Surrogate-model predictions

| Crystal | Space group | System | Theory | Energy released by the reaction Be_Al(0) + Be_Al(0) → Be_Al–Be_Al(0) [eV] |
|---|---|---|---|---|
| alpha-Al2O3 | R-3c | one Be atom in place of a host Al atom with Be at a site normally held by Al as its nearest neighbour | ML-predicted HSE06 | 0.83 |